# Approximate values from a learned model for possibly hypothetical materials (not first-principles results)

ML-DFT (r2SCAN) run on Al31RhO48 (11-20) (R3) finished: IP = 5.8 eV
ML-DFT (r2SCAN) run on Na2UTiN4 (010) (P2/m) finished: IP = 3.3 eV